# Properties predicted by machine learning for real and hypothetical materials

At the ML-DFT (r2SCAN) level, MnSiRh6 [P4/mmm] shows a predicted band gap of 0.00 eV.